According to ML-r2SCAN meta-GGA, Ta2Ni3Ge4 (Cmce) has a bulk modulus of 185 GPa.